Estimates from a network trained on simulations for known or invented materials (not first-principles results).

Q: What does ML-r²SCAN give for the silver strontium tantalum oxide AgSr3TaO6 (R-3c)?
A: The electron–LO-phonon coupling constant αe is 2.4.

Q: What does ML-r2SCAN+rVV10 and r2SCAN give for Cu2CsICl2 (P21/m)?
A: The electron–LO-phonon coupling constant αe is 2.1.